Properties predicted by machine learning for known or invented materials (not first-principles results).

Q: What does ML-DFT (r2SCAN) give for Hf2ZrGa (P63/mmc)?
A: The room-temperature resistivity is 53 micro-ohm cm.

Task: estimate the ML-DFT (r2SCAN) result for In8Ga5As3S9 (P1, #1).
Answer: predicted VBM–CBM gap 1.27 eV

Q: What does ML-DFT (r2SCAN) give for the Au–Tb antisite pair in Tb2AuSb4 (P-4m2, #115) (charge: 0)?
A: The ΔE for site exchange of a nearby atom pair is 2.35 eV.

Q: What does ML-DFT (r2SCAN) give for the Au–In antisite pair in AuIn2Se4 (I-4, #82) (charge: 0)?
A: The ΔE for site exchange of a nearby atom pair is 0.36 eV.

Q: What does ML-r2SCAN+rVV10 give for a Cr(110)/B-ended NbB2(0001) (aluminium diboride type) stack (remark: this method failed a lab check)?
A: The work of separation (WoS) is 5.00 J/m^2.

Task: estimate the ML-r2SCAN with HSE06 band edges result for Cd/ZnO(000-1) (remark: this method failed a lab check).
Answer: Schottky barrier height for electrons 0.74 eV

Task: estimate the ML-DFT (r2SCAN) result for CuSi4S8 (F-43m).
Answer: predicted VBM–CBM gap 0.00 eV

Task: estimate the ML-DFT (r2SCAN) result for LiPd2Rh3O8 (R3m, #160).
Answer: unscreened plasma frequency 1.34 eV

Q: What does ML-r2SCAN+rVV10 give for Pm-3m CsAu(110) on I4/mmm SnF4(001) (remark: this method failed a lab check)?
A: The work of interfacial separation is 0.55 J/m^2.

Task: estimate the ML-DFT (r2SCAN) result for VY7 (Pcca, #54).
Answer: bulk elastic modulus 42.0 GPa

Task: estimate the ML-r2SCAN with HSE06 band edges result for HfMo2/N-terminated diamond(110) (remark: this method failed a lab check).
Answer: Schottky barrier height for electrons 2.84 eV

Q: What does ML-r2SCAN+rVV10 give for a bilayer of PbS (remark: this method failed a lab check)?
A: The interlayer separation energy is 0.388 J/m^2.

Task: estimate the ML-r2SCAN+rVV10 with HSE06 band edges result for Fm-3m BaTe(100) on I-42d MgGeP2(110).
Answer: ΔEv (BaTe relative to MgGeP2) 0.07 eV

Q: What does ML-r2SCAN+rVV10 with HSE06 band edges give for Fm-3m YH2(111) on Cmcm Al2TiO5(010) (remark: this method failed a lab check)?
A: The Schottky barrier height for electrons is 0.43 eV.

Q: What does ML-DFT (r2SCAN) give for Cu2BaSnS4 (Amm2) (remark: without LO-TO splitting)?
A: The top zone-centre optical mode is 359 cm-1.

Q: What does ML-r2SCAN+rVV10 give for dipotassium selenide (Fm-3m, #225)?
A: The modulus of rigidity is 8.8 GPa.

Task: estimate the ML-DFT (r2SCAN) result for Cu29S16 (R-3m).
Answer: modulus of rigidity 12.1 GPa

Task: estimate the ML-hybrid DFT (HSE06) result for a Rh atom occupying an O lattice site (Rh_O) in NaNO (P21/c, #14) (remark: further charges may be stable).
Answer: trap level Et − Ev (0/−1) 3.50 eV

Q: What does ML-r2SCAN+rVV10 give for CuPd(110) on Sc2O3(110) (bixbyite structure) (remark: this method failed a lab check)?
A: The work of separation (WoS) is 1.28 J/m^2.

Task: estimate the ML-r2SCAN+rVV10 result for melt-quenched amorphous As17Ge30Te53 (remark: a learned potential made the glass).
Answer: Young's modulus 23.6 GPa

Task: estimate the ML model of the study of adsorption in HSE06+D4 (starting from r2SCAN's structures) result for the (11-20) surface of Zr3Ni4 (R-3, #148).
Answer: E_ads(N) from HSE06+D4 -2.09 eV

Q: What does ML-r2SCAN, quasi-harmonic to first order give for In3Cu3Sb3P2O20 (P213, #198)?
A: The αV/3 at 300 K (r2SCAN) is 5.7 ppm/K.

Q: What does ML-RPBE give for the (30-1) surface of SnGe5Si (C2)?
A: The RPBE ΔE_ads(*C) is 3.25 eV.

Q: What does ML-HSE06+SOC give for the InxGa1−xAs (x = 0.375)–ZnSe heterointerface, strained to In0.75Al0.25As (001) (remark: this method failed a lab check)?
A: The ΔEc (ZnSe relative to In0.375Ga0.625As) is 0.60 eV.